crystal & space group & functional & maximum theoretical PV efficiency for a 0.5-micrometer-thick absorber (direct absorption only) [%] \\
\hline
ordered Cs$_{1.5}$K$_{0.5}$Se & P$\bar{4}$m2 & ML-r2SCAN+rVV10 shifted to the HSE06 gap & 3 \\
potassium tetrathiophosphate & Pnma & ML-r2SCAN+rVV10 shifted to the HSE06 gap & 0 \\
Cu2Cs3Cl8 & C2/m & ML-r2SCAN+rVV10 shifted to the HSE06 gap & 23 \\
BaPrO2F & I4mm & ML-r2SCAN+rVV10 shifted to the HSE06 gap & 0 \\
C$_{12}$H$_{6}$O$_{4}$W$_{2}$ & P2$_{1}$/c & ML-r2SCAN+rVV10 shifted to the HSE06 gap & 9 \\
LiSrAsS$_{3}$ & P2$_{1}$/c & ML-r2SCAN shifted to the HSE06 gap & 4 \\
Li$_{2}$Zn$_{2}$W$_{2}$O$_{9}$ & Pca2$_{1}$ & ML-r2SCAN shifted to the HSE06 gap & 0 \\
CsYMgBr$_{6}$ & P$\bar{3}$1c & ML-r2SCAN+rVV10 shifted to the HSE06 gap & 0 \\
Tl$_{2}$ReI$_{5}$F & I4mm & ML-r2SCAN+rVV10 shifted to the HSE06 gap & 18 \\
K4Ho3LaTe8 & R-3m & ML-r2SCAN+rVV10 shifted to the HSE06 gap & 7 \\
Na4AgTeO6 & C2/c & ML-r2SCAN shifted to the HSE06 gap & 18 \\
B12H10Br2N2 & Pm & ML-r2SCAN+rVV10 shifted to the HSE06 gap & 0 \\